Neural-network predictions (not first-principles results).

the junction between ZnxCd1−xSe (x = 0.875) and GaAs1−xSbx (x = 0.1875), pseudomorphic on GaAs(001) was studied in ML-HSE06 with spin–orbit coupling (remark: this method failed a lab check), where its barrier height for holes going from Zn0.875Cd0.125Se to GaAs0.8125Sb0.1875 equals -1.15 eV.